Estimated by a model fitted to DFT

Crystal	Case	Method	Remark	Ε(-3/-5) referenced to the valence band edge [eV]
monoclinic HfO2	Li occupying one Hf site immediately neighbouring a single Ca atom replacing Hf	surrogate HSE06	shallow levels aren't counted	2.53